Estimates from a network trained on simulations (not first-principles results)

ML-r²SCAN run on monoclinic Au6SbSc (#10) finished: R at λ = 450 nm = 58.3 %
ML-r²SCAN run on tetragonal AsBHf4 (#124) finished: R at λ = 450 nm = 46.5 %
ML-r²SCAN run on trigonal C4W2Zr3 (#164) finished: R at λ = 450 nm = 44.1 %
ML-r²SCAN run on Ti5Sn3As (P63/mcm) finished: R at λ = 450 nm = 43.7 %
ML-r2SCAN+rVV10 run on orthorhombic Bi4Ga4Pd6Pt2Sn7 (#38) finished: R at λ = 450 nm = 64.2 %
ML-r²SCAN run on tetragonal Al3Au2Zr (#99) finished: R at λ = 450 nm = 53.6 %
ML-r²SCAN run on orthorhombic BaCu3Ge (#42) finished: R at λ = 450 nm = 46.3 %
ML-r²SCAN run on Lu3Sc3CuAg5Ru6 (Fm-3m) finished: R at λ = 450 nm = 49.5 %